Surrogate-model predictions for materials that may not exist:

| crystal | symmetry | functional | predicted band gap [eV] |
|---|---|---|---|
| RbFr2F3 | Immm | ML-HSE06 | 6.3 |
| K2BaNb2O7 | I4/mmm | ML-HSE06 | 2.9 |